# A fitted model's guesses for materials that may not exist (not first-principles results)

Calculations on amorphous Hf49Al31Si20 oxide with ML-r2SCAN with HSE06's shift (remark: a learned potential made the glass; this method failed a lab check) yield an estimated Tauc gap of 5.82 eV.

With ML-r2SCAN+rVV10 with HSE06 band edges, we obtain for R-3c AlF3(10-14) on Fd-3m Ag2MoO4(110) a VBO (AlF$_{3}$ relative to Ag$_{2}$MoO$_{4}$) of -4.58 eV.

Calculations on V30Cl48S (P1) with ML-DFT-HSE06 yield an estimated band gap of 2.26 eV.

Calculations on a neutral Th vacancy in Th6BiO12 (R-3) (Th-rich) with ML-DFT-r2SCAN yield a formation energy E$_{f}$ of 6.11 eV.

With an ML model of the study of a defect (r2SCAN, against HSE06's band edges), we obtain for Si on B's site in MgB7 (Imma) (remark: further charges may be stable) a ΔE$_{f}$ of the defect at midgap under optimal growth conditions for its formation of 1.69 eV.

With ML-DFT-r2SCAN, we obtain for a (100)-oriented monazite-type neodymium arsenate surface a surface energy σ of 0.73 J m-2.

With ML-r2SCAN+rVV10, we obtain for Cu (001) on a Ta$_{2}$C (0001) substrate (remark: this method failed a lab check) a work of separation of 4.45 J m-2.

With ML-DFT-r2SCAN, we obtain for Y$_{2}$Zn$_{5}$Sn (Cmcm) a room-temperature resistivity of 40.6 μΩ cm.

Calculations on HPdF$_{3}$ (Pm$\bar{3}$m) with ML-DFT-r2SCAN (remark: without LO-TO splitting) yield a highest Γ-point phonon frequency of 2201 1/cm.

With ML-DFT-HSE06, we obtain for P on Si's site in CrSi2 (P6222) (remark: further charges may be stable) a donor level (+/0) above E$_{v}$ of 1.10 eV.

With ML-r2SCAN+rVV10, we obtain for Ni$_{2}$Hf$_{5}$V$_{2}$Al$_{2}$C$_{4}$ (Pma2) an estimated band gap of 0.00 eV.

Calculations on a (010)-oriented NaSr$_{17}$Ta$_{9}$O$_{39}$ surface (Amm2) (from the bulk band edges) with ML-DFT-HSE06 yield an IP of 2.47 eV.

Calculations on P43212 SiO2(101) on Pm-3m PbTiO3(100) with ML-r2SCAN+rVV10 with HSE06 band edges yield a VBO (SiO$_{2}$ relative to PbTiO$_{3}$) of -1.91 eV.

With ML-r2SCAN+rVV10, we obtain for Fm-3m SrTe(100) on I4/mmm MoSi2(001) (remark: this method failed a lab check) a work of separation of 0.79 J m-2.

With ML-RPBE, we obtain for a (100)-oriented Ta$_{4}$Si$_{3}$ surface (Cmcm) a HCOO adsorption energy (RPBE) of -2.28 eV.

Calculations on monolayer Sb2Te3 on Zn(10-10) with ML-r2SCAN+rVV10 with HSE06 band edges (remark: this method failed a lab check) yield a Schottky barrier to the conduction band of -0.15 eV.